Within ML-r²SCAN, K2Zr(IO3)6 in R-3 is found to have a hole effective mass mh* of 5.1 m_e.
Li4MnCoO6 in C2 was studied in ML-r2SCAN+U, where its hole effective mass mh* equals 4.1 m_e.
Within ML-r2SCAN+rVV10, KInSb4 in C2 is found to have a hole effective mass mh* of 0.57 m_e.
Ba2Ni(BO3)2 in Amm2 was studied in ML-r2SCAN+U, where its hole effective mass mh* equals 3.02 m_e.
Ba2Te2W9S21O5 in P-1 was studied in ML-r2SCAN+rVV10, where its hole effective mass mh* equals 2.79 m_e.
B3N3H6Cl6 in Pnma was studied in ML-r2SCAN+rVV10, where its hole effective mass mh* equals 4.7 m_e.
Zr3SnO8 in P-1 was studied in ML-r²SCAN, where its hole effective mass mh* equals 3.3 m_e.
Within ML-r²SCAN, chalcopyrite BeGeAs2 is found to have a hole effective mass mh* of 0.318 m_e.
Ba2Sr4Cr3Cl3O12 in P63mc was studied in ML-r2SCAN+U, where its hole effective mass mh* equals 20.1 m_e.
Within ML-r2SCAN+rVV10, Na2SnS2 in P2_1/c is found to have a hole effective mass mh* of 0.98 m_e.
MgSiO3 in Pnma was studied in ML-r2SCAN, averaged at 300 K, over all directions, where its average hole effective mass equals 2.27 m_e.
Within ML-r2SCAN+rVV10, C12H16As4O6S in P2_1 is found to have a hole effective mass mh* of 7.1 m_e.
KLi2VS4 in I-42m was studied in ML-r2SCAN+rVV10, where its hole effective mass mh* equals 1.51 m_e.
Nb4Fe3Sn4RuPt in I-42d was studied in ML-r²SCAN, where its hole effective mass mh* equals 1.57 m_e.
S4H18Cl2CuN10O2 in P-1 was studied in ML-r2SCAN+rVV10, where its hole effective mass mh* equals 13.3 m_e.
BaPt2S3 in P4_12_12 was studied in ML-r²SCAN, where its hole effective mass mh* equals 1.39 m_e.
Within ML-r2SCAN+rVV10, C7H9Br4NTi in Aea2 is found to have a hole effective mass mh* of 4.4 m_e.
Within ML-r²SCAN, KRb4Cd2CoF12 in Fm-3m is found to have a hole effective mass mh* of 5.6 m_e.
K3Rb2B3PbS8 in P6_3mc was studied in ML-r2SCAN+rVV10, where its hole effective mass mh* equals 2.64 m_e.
Rb2Ca2US6 in P21 was studied in ML-r2SCAN+rVV10, where its hole effective mass mh* equals 3.19 m_e.
Ba2GeBr6F2 in P-62m was studied in ML-r²SCAN, where its hole effective mass mh* equals 1.82 m_e.
Tl4Zr3Te16 in C2/c was studied in ML-r2SCAN+rVV10, where its hole effective mass mh* equals 0.84 m_e.
Mg8VAs7O28 in Pba2 (carriers: holes) was studied in ML-HSE06 with spin-orbit coupling where it matters, averaged at 300 K, over all directions, where its average hole effective mass (HSE06) equals 10.7 m_e.
Within ML-r²SCAN, ordered Sn0.125Ge0.5Si0.375 in I-42m is found to have a hole effective mass mh* of 0.246 m_e.